Surrogate-model predictions

Crystal	Space group	System	Theory	Remark	Ε(+1/0) referenced to the valence band edge [eV]
4H-SiC	P63mc	first-neighbour pair formed by La at a site normally held by Si and Ge at a site normally held by Si	ML-HSE06	shallow levels aren't counted	0.51